Output of a DFT surrogate for possibly hypothetical materials (not simulated directly)

[ML-r²SCAN] AuNi–amorphous ZrO2 interface, interfacial oxygen 2 nm⁻² (remark: a learned potential made the glass): unrelaxed work of adhesion = 1.87 J m-2
[ML-r2SCAN+rVV10 with HSE06 band edges] La(0001) (P6_3/mmc)/AgYTe2(001) (P-42_1m) contact (remark: this method failed a lab check): n-type Schottky barrier height = 0.19 eV
[ML-r2SCAN+rVV10] amorphous indium tin zinc gallium oxide (Sn/(In+Sn+Zn+Ga) = 0.26, Zn/(In+Sn+Zn+Ga) = 0.15, Ga/(In+Sn+Zn+Ga) = 0.13) (remark: a learned potential made the glass): mass density = 6.49 g/cm³
[ML-r²SCAN] CuHg2AlTe4 (Pmn2_1), one aluminum and one mercury atom with their lattice sites swapped, charge: 0: E_f (close antisite pair) = 0.18 eV
[ML-r²SCAN] Au solute in Ru at 400 K: GB segregation free energy = -0.73 eV
[ML-r²SCAN] Ti6MoPd (101) surface (I4/mmm): work function = 3.64 eV
[ML-r2SCAN+rVV10] GePTe (Pnna): electron band mass = 0.59 m_0
[ML-HSE06+D3] KMg2CrTe (Pnnm): E_form = -0.34 eV/atom